Every entry in this file is a machine-learned estimate of what the listed functional would return, not a calculated or measured result. Some random noise has been added.

The ML-r2SCAN value of the interfacial dopant segregation energy for an interface between TiB2 and Si(111) containing an extra F atom between lattice sites (remark: an idealized interface) is -1.5 eV.
Entry for the Li_i defect located at the Si(111)/V3Ge boundary (remark: an idealized interface): ML-r2SCAN interfacial dopant segregation energy = about -0.4 eV.
The value we adopt for the ML-r2SCAN segregation energy (negative when the best interface site is more stable than a site inside the semiconductor) of an extra N atom between lattice sites at the boundary between Si(111) and a film of Cr (bcc) (remark: an idealized interface) is -1.2 eV.
Applied to one Al atom in place of a host Ge atom at an interface site in the Hf5Si3/Ge(001) stack (remark: an idealized interface), ML-r2SCAN gives the minimum segregation energy (interface minus semiconductor interior, at the most favourable site) as -0.70 eV.
